ML-r2SCAN gives Zn₃Cu₂ [P4/mbm] a T_vis of a 10 nm film of 16.0 %.
ML-r2SCAN gives Nb₂In₂CO [P4/mmm] a T_vis of a 10 nm film of 24.0 %.
ML-r2SCAN predicts that Sr₂Pd₃Ag [R3̄m] has a T_vis of a 10 nm film of 29.8 %.
ML-r2SCAN predicts that Nb4Zn2C [Fd-3m] has a T_vis of a 10 nm film of 18.6 %.
ML-r2SCAN gives TaNb₂In₂N [P4₁32] a T_vis of a 10 nm film of 20.2 %.
ML-r2SCAN gives Mg₃InSn₂ [I4/mmm] a T_vis of a 10 nm film of 12.6 %.
ML-r2SCAN gives V₄Rh [R3̄m] a T_vis of a 10 nm film of 14.4 %.
ML-r2SCAN gives BaNi₂Si [R3̄m] a T_vis of a 10 nm film of 36.8 %.
ML-r2SCAN predicts that Zr₂Ti₂ZnSi [P4mm] has a T_vis of a 10 nm film of 22.7 %.
ML-r2SCAN gives Th6HfAg2 [P21/c] a T_vis of a 10 nm film of 17.7 %.
ML-r2SCAN predicts that LaIrZn [Pnma] has a T_vis of a 10 nm film of 19.3 %.
ML-r2SCAN gives ZrPdCa [Cm] a T_vis of a 10 nm film of 31.5 %.
ML-r2SCAN predicts that TiNi₂Pd [P4/mmm] has a T_vis of a 10 nm film of 8.04 %.
ML-r2SCAN predicts that Sc₄Ni₃O [P4/mmm] has a T_vis of a 10 nm film of 45.8 %.
ML-r2SCAN predicts that Sr₄AlSn₃ [Pmm2] has a T_vis of a 10 nm film of 29.6 %.
ML-r2SCAN gives NaScIn₅Fe₂O₉ [Pmm2] a T_vis of a 10 nm film of 69.7 %.
ML-r2SCAN gives CaCu4Sn2 [R-3m] a T_vis of a 10 nm film of 36.8 %.
ML-r2SCAN predicts that Fe₅Sb₂ [C2/m] has a T_vis of a 10 nm film of 26.1 %.
ML-r2SCAN predicts that La₃Zn₅AgIr [C2/m] has a T_vis of a 10 nm film of 27.5 %.
ML-r2SCAN gives ordered Ti₁.₅Zr₀.₅Zn [P4/mmm] a T_vis of a 10 nm film of 20.9 %.
ML-r2SCAN gives Ba₃Ca₉VAs₄Pd₅ [I4mm] a T_vis of a 10 nm film of 42.3 %.
ML-r2SCAN predicts that Hf2In3Ga2 [C2/m] has a T_vis of a 10 nm film of 16.0 %.
ML-r2SCAN predicts that La2Fe3Ge4 [Cmce] has a T_vis of a 10 nm film of 24.9 %.
ML-r²SCAN+rVV10 predicts that Al9Cu2GeSe16 [R-3m] has a T_vis of a 10 nm film of 70.8 %.
ML-r2SCAN predicts that Hf11Zn4PN3 [P4mm] has a T_vis of a 10 nm film of 22.9 %.
ML-r2SCAN predicts that Sc₄Pt₄Cu [I4/mmm] has a T_vis of a 10 nm film of 35.2 %.
ML-r2SCAN gives Ti₂Ce₃ [P4/m] a T_vis of a 10 nm film of 15.2 %.
ML-r2SCAN gives Sc₃Ti₄Sn₄ [Immm] a T_vis of a 10 nm film of 26.3 %.
ML-r2SCAN gives Sr₂GaTe₂ [P4/mbm] a T_vis of a 10 nm film of 58.4 %.
ML-r2SCAN gives LaHfPd₂Al [I4̄m2] a T_vis of a 10 nm film of 28.7 %.
ML-r2SCAN gives Pd₁₄ZnAl [P4/mmm] a T_vis of a 10 nm film of 24.3 %.
ML-r²SCAN+rVV10 predicts that Ti₁₀SiBi₇ [C2/m] has a T_vis of a 10 nm film of 25.8 %.